amorphous Sn-In-Te (27 at.% In and 7 at.% Te, balance Sn); ML-r2SCAN with HSE06's shift (remark: a learned potential made the glass; this method failed a lab check); predicted Tauc band gap 0.29 eV
Cu₂CdZn₄Te₂S₄ in Fmmm, temperature: 300 K; ML-r2SCAN+rVV10; lattice thermal conductivity κ_l in the absence of isotopic disorder 2.32 W m-1 K-1
(011) Bi₃NaO₈ surface in Cmmm; ML-r2SCAN+rVV10; electron work function 6.30 eV
ZnO(10-10) covered by WC; ML-r2SCAN with HSE06 band edges (remark: this method failed a lab check); φ_Bn -0.03 eV
CrAc₂O₆ in C2/c; ML-DFT-r2SCAN; static relative permittivity 16.0
SnCu₂BaSe₄ in P3₁21; ML-DFT-r2SCAN; static relative permittivity 13.6
InCsO₂ in C2/m; ML-DFT-r2SCAN; G-modulus 19.4 GPa
amorphous SiO2/HfO2 with an oxide layer of 50% Be and 50% U; ML-DFT-r2SCAN (remark: a learned potential made the glass; this method failed a lab check; the HfO2 is largely crystalline); change in threshold voltage -0.057 V